AgF<sub>6</sub>Ir(11-20) surface in R-3, rhombohedral / ML-r2SCAN / surface energy: 0.16 J/m²
Na2GeBr6 in Fm-3m / ML-r²SCAN and r²SCAN+rVV10 / static dielectric constant: 8.4
Cl<sub>6</sub>Li<sub>2</sub>Ti in P-31m, trigonal / ML-r²SCAN+rVV10 / electron effective mass: 7.3 electron masses
ZrNb4Mo5 in P4/mmm / ML-r2SCAN / shear modulus: 56 GPa
BaRb<sub>2</sub>S<sub>4</sub>Th in P2/m, monoclinic, calculated at 300 K / ML-r²SCAN+rVV10 / isotopically pure lattice thermal conductivity: 2.22 W/(m K)
Eu<sub>2</sub>O<sub>2</sub>Te in I4/mmm, tetragonal / ML-r2SCAN / estimated band gap: 0.00 eV
In0.5Al0.5As/GaAs0.1875Sb0.8125 on In0.8125Ga0.1875P(001) / ML-HSE06 + SOC (remark: this method failed a lab check) / electron barrier from the first layer into the second: 0.23 eV
tetragonal Ba<sub>2</sub>SnO<sub>4</sub>(001)/orthorhombic BaAu<sub>2</sub>P<sub>4</sub>(001), lattice match 2 / ML-r²SCAN+rVV10 (remark: this method failed a lab check) / work of separation: 0.77 J/m²
largely disordered BeMo on amorphous HfO2 / ML-r2SCAN (remark: a learned potential made the glass; this method failed a lab check) / effective work function: 3.89 eV
glassy SiO<sub>2</sub>–B<sub>2</sub>O<sub>3</sub>–P<sub>2</sub>O<sub>5</sub> (69.3 mol% SiO<sub>2</sub>, 22.2 mol% B<sub>2</sub>O<sub>3</sub>, 8.5 mol% P<sub>2</sub>O<sub>5</sub>) / ML-r²SCAN+rVV10 (remark: a learned potential made the glass) / Young's modulus: 47.2 GPa
GeTa<sub>4</sub>Zn in P4/mcc, tetragonal / ML-r2SCAN / formation energy: -0.23 eV per atom
ScAs2O6 in P-1, (011) surface, from the bulk band edges / ML-r²SCAN+U / ionization energy: 7.96 eV